| Compound | Space group | System | Method | Remark | Result |
|---|---|---|---|---|---|
| monoclinic CuScTi₉O₂₀ | C2/m | (20-1) facet | ML-r2SCAN+U | - | E_surf 0.79 J/m^2 |
| tetragonal Ni₃RhPt₂ZnGa₂ | P-4m2 | - | ML-r2SCAN meta-GGA | - | formation energy from the elements -0.41 eV/atom |
| tetragonal MgHgTe₂ | I-42d | - | ML-DD-RSH-CAM with spin-orbit coupling | - | estimated band gap 1.73 eV |
| ErPt₃ on top of 4H-SiC(000-1) | - | - | ML-r2SCAN meta-GGA | - | interface energy per unit area 1.00 J/m^2 |
| Al₃Ga deposited on HfO₂ | - | - | ML-r2SCAN meta-GGA | a learned potential made the glass; this method failed a lab check | Φ_m,eff 3.51 eV |
| orthorhombic Ba₂VN₃ | Cmce | point defect Nb(V) | ML-HSE06 hybrid DFT | further charges may be stable | charge-state transition level (0/1+) referenced to the VBM 0.02 eV |
| triclinic YAgBi₂₂Al₈O₄₈ | P1 | - | ML-r2SCAN meta-GGA | - | electron effective mass m* 6.9 m_0 |
| monoclinic Ba₂NiTeO₆ | P2₁/m | - | ML-r2SCAN+U and HSE06 | - | low-frequency dielectric constant 16.3 |
| HfZrRhIr | F-43m | - | ML-r2SCAN meta-GGA | - | estimated band gap 0.00 eV |
| trigonal HfTa₂Co₂CuInSn₂ | P3m1 | - | ML-r2SCAN, quasi-harmonic to first order | - | average linear CTE at room temperature (r2SCAN) 7.5 ppm/K |
| triclinic SrIn₂CrF₈ | P-1 | - | ML-r2SCAN+U | - | B_0 46.8 GPa |
| tetragonal Ca₂Zn₂Sn | P4/mbm | - | ML-r2SCAN meta-GGA | - | intraband plasma frequency 4.68 eV |
| triclinic RbTlSiTeS₂ | P-1 | - | ML-HSE06 hybrid DFT | - | estimated band gap 2.41 eV |
| Hf₂S(0001) contact on Zr₂N₂S(0001) | - | - | ML-r2SCAN+rVV10 with HSE06 band edges | this method failed a lab check | Schottky barrier to the conduction band -0.31 eV |
| Hf3O3N2 | Cm | Al on Hf's site | ML-r2SCAN with HSE06 band edges | further charges may be stable | charge-state transition level (1-/0) referenced to the VBM 0.47 eV |
| NbB₂ on top of InGaAs₂(001) | - | - | ML-r2SCAN meta-GGA | - | interface energy per unit area 1.35 J/m^2 |
| Cu14FeIr | P4/mmm | - | ML-r2SCAN meta-GGA | - | estimated band gap 0.00 eV |
| Cr24TiGe5O48 | P2/m | - | ML-r2SCANh | - | estimated band gap 2.54 eV |
| monoclinic RbNa₃Ga₄Te₈ | Cc | - | ML-r2SCAN+rVV10 | - | estimated band gap 1.66 eV |
| AgPt4TiSe8 | F-43m | - | ML-r2SCAN meta-GGA | - | intraband plasma frequency 1.96 eV |
| monoclinic CsCuSiS₃ | P2₁ | point defect Coᵢ | an ML model of the study of a defect (r2SCAN, against HSE06's band edges) | further charges may be stable | formation energy of the defect with the Fermi level at mid-gap, under growth conditions that favour it 2.13 eV |
| ZnF₂(100)/GdGaO₃(100) heterointerface, coincidence cell 2 | - | - | ML-r2SCAN+rVV10 with HSE06 band edges | 4f levels left out | hole barrier from ZnF₂ into GdGaO₃ -1.36 eV |
| tetragonal SmCo₉Si₂ | I4₁/amd | (105) facet | an ML model of the study of adsorption in HSE06+D4 (starting from r2SCAN's structures) | - | ΔE_H* (HSE06+D4) -1.00 eV |
| orthorhombic ZnGeAsSb | I2₁2₁2₁ | (011) facet, from the bulk band edges | ML-r2SCAN meta-GGA | - | ionization energy 4.32 eV |